Surrogate-model predictions

Q: What does estimated r2SCAN+rVV10 give for a film of cubic ZrO2 (110) on orthorhombic BaI2 (100)?
A: The interfacial work of separation is 0.43 J/m².

Q: What does estimated r2SCAN+rVV10 give for a film of α-MoB (001) on orthorhombic FeB (001)?
A: The interfacial work of separation is 3.9 J/m².

Task: estimate the estimated r2SCAN+rVV10 result for P-3m1 Sb2Te(0001) on Pm-3m HoRh(111).
Answer: interfacial work of separation 2.24 J/m²

Q: What does estimated r2SCAN+rVV10 give for R-3m NaHoS2(10-11) on R-3m Tl2O(0001)?
A: The interfacial work of separation is 0.37 J/m².